Estimated by a model fitted to DFT

{"compound": "Mo(110) on KBr(110) (rock salt structure)", "method": "surrogate r2SCAN+rVV10", "remark": "this method failed a lab check: a work of adhesion's change between two substrates", "ideal work of separation [J/m2]": 0.6}
{"compound": "Im-3m Mo(110) on R-3c LaAlO3(11-20)", "method": "surrogate r2SCAN+rVV10", "remark": "this method failed a lab check: work of separation", "ideal work of separation [J/m2]": 1.83}
{"compound": "ScPd3(111)/VIr3(110)", "method": "surrogate r2SCAN+rVV10", "ideal work of separation [J/m2]": 4.04}
{"compound": "Fm-3m LaH2(111) on Fd-3m LaPt2(111)", "method": "surrogate r2SCAN+rVV10", "ideal work of separation [J/m2]": 1.78}
{"compound": "HfB12(100)/YMg(110)", "method": "surrogate r2SCAN+rVV10", "ideal work of separation [J/m2]": 3.46}
{"compound": "Rh(111)/TiRu(110)", "method": "surrogate r2SCAN+rVV10", "ideal work of separation [J/m2]": 5.37}
{"compound": "Ir3Ge7(110)/Sr2NI(10-14)", "method": "surrogate r2SCAN+rVV10", "remark": "this method failed a lab check: work of separation", "ideal work of separation [J/m2]": 0.99}
{"compound": "Ti3B4(001)/CrB(111)", "method": "surrogate r2SCAN+rVV10", "ideal work of separation [J/m2]": 4.16}
{"compound": "ScSe(100)/ZrH2(101)", "method": "surrogate r2SCAN+rVV10", "ideal work of separation [J/m2]": 1.03}
{"compound": "P63mc MoN(10-10) on I-4 ZnAl2Se4(001)", "method": "surrogate r2SCAN+rVV10", "remark": "this method failed a lab check: work of separation", "ideal work of separation [J/m2]": 0.97}
{"compound": "Cu3Sn(100)/Cu3Au(111)", "method": "surrogate r2SCAN+rVV10", "ideal work of separation [J/m2]": 2.64}
{"compound": "Ba3V2O8(01-12)/CuGaSe2(110)", "method": "surrogate r2SCAN+rVV10", "ideal work of separation [J/m2]": 0.8}
{"compound": "Ni(001) bonded to TaN(110) (rock salt structure)", "method": "surrogate r2SCAN+rVV10", "remark": "this method has passed no lab check, and failed one on pairs that react", "ideal work of separation [J/m2]": 4.03}
{"compound": "Mg2NF(001)/As2O5(100)", "method": "surrogate r2SCAN+rVV10", "ideal work of separation [J/m2]": 1.99}
{"compound": "I-42d CuGaS2(101) on Cmc21 Ag2GeS3(100)", "method": "surrogate r2SCAN+rVV10", "ideal work of separation [J/m2]": 0.57}
{"compound": "Pb(001) on GeO2(0001) (quartz structure)", "method": "surrogate r2SCAN+rVV10", "remark": "this method failed a lab check: a work of adhesion's change between two substrates", "ideal work of separation [J/m2]": 0.38}
{"compound": "Pt2Si(101)/FeSe2(010)", "method": "surrogate r2SCAN+rVV10", "remark": "this method failed a lab check: work of separation", "ideal work of separation [J/m2]": 1.42}
{"compound": "YMg(100)/KPrO2(0001)", "method": "surrogate r2SCAN+rVV10", "remark": "this method failed a lab check: work of separation", "ideal work of separation [J/m2]": 0.28}
{"compound": "TaMoN(001)/Hf5Te4(110)", "method": "surrogate r2SCAN+rVV10", "ideal work of separation [J/m2]": 1.18}
{"compound": "Ce(111) bonded to TiAl-terminated Ti3AlN(111) (antiperovskite type)", "method": "surrogate r2SCAN+rVV10", "remark": "this method has passed no lab check, and failed one on pairs that react", "ideal work of separation [J/m2]": 2.85}
{"compound": "Fe(110) bonded to NbO(110) (niobium monoxide type)", "method": "surrogate r2SCAN+rVV10", "remark": "this method has passed no lab check, and failed one on pairs that react", "ideal work of separation [J/m2]": 3.51}
{"compound": "PtIn2(111)/Mg(0001)", "method": "surrogate r2SCAN+rVV10", "ideal work of separation [J/m2]": 1.48}
{"compound": "Fm-3m Co2FeAl(110) on Pnnm OsAs2(010)", "method": "surrogate r2SCAN+rVV10", "remark": "this method failed a lab check: work of separation", "ideal work of separation [J/m2]": 2.98}
{"compound": "Zr2InN(0001)/FeNi3(111)", "method": "surrogate r2SCAN+rVV10", "ideal work of separation [J/m2]": 4.81}
{"compound": "CaAg(010)/W2C(010)", "method": "surrogate r2SCAN+rVV10", "ideal work of separation [J/m2]": 2.44}
{"compound": "TaSi2(0001)/Pt2Si(101)", "method": "surrogate r2SCAN+rVV10", "ideal work of separation [J/m2]": 3.6}
{"compound": "P63/mmc Pt2Si3(10-10) on I4/mcm CuAl2(101)", "method": "surrogate r2SCAN+rVV10", "ideal work of separation [J/m2]": 2.29}
{"compound": "hexagonal Co(0001)/TiSi2(001) [Cmcm]", "method": "surrogate r2SCAN+rVV10", "ideal work of separation [J/m2]": 3.99}
{"compound": "YSb(100)/Ag(100)", "method": "surrogate r2SCAN+rVV10", "ideal work of separation [J/m2]": 1.34}
{"compound": "Mo2N(001)/KPrO2(0001)", "method": "surrogate r2SCAN+rVV10", "remark": "this method failed a lab check: work of separation", "ideal work of separation [J/m2]": 0.45}
{"compound": "Al(001) bonded to CaO(001) (rock salt type)", "method": "surrogate r2SCAN+rVV10", "remark": "this method failed a lab check: a work of adhesion's change between two substrates", "ideal work of separation [J/m2]": 0.8}
{"compound": "MoSi2(001)/IrSi(101)", "method": "surrogate r2SCAN+rVV10", "ideal work of separation [J/m2]": 3.3}